Machine-learning estimates, not calculations

## HfZrO4 in Pc, B on Zr's site next to Zn on Zr's site, an ordered alloy
ML-HSE06 results
remark: shallow levels aren't counted
(-/3-) thermodynamic transition level above the valence band edge: 1.66 eV

## monoclinic hafnium oxide in P2_1/c, Ca(Hf)-Mo(Hf) pair
ML-estimated HSE06 results
remark: shallow levels aren't counted
(0/-) thermodynamic transition level above the valence band edge: 3.09 eV

## ZnO in P63mc, Al migration by the interstitial mechanism, wurtzite, charge +1
ML-predicted HSE06 results
migration barrier: 1.1 eV

## 4H-silicon carbide, As(Si)-Cu(i) pair
ML-estimated HSE06 results
complex binding energy for neutral pair from neutral constituents (> 0 is attractive): 1.2 eV